Within ML-r2SCAN meta-GGA, Mg7B2C15 (P21/c) is found to have an electron effective mass m* of 0.5 m₀.